Estimates, from a fitted model

ML-estimated energy of formation [eV/at.]
FeBa₂S₃ = -1.80
ScAs₂ = -0.89
MnNi₂Si = -0.44
BrCl₅ = -0.14
Ru₂Fe₂O₂ = -0.79
Pd₂NaCl₅ = -1.02
Pnma BaBSbF10 = -3.04
Ti₀.₈Al₀.₂ = -0.19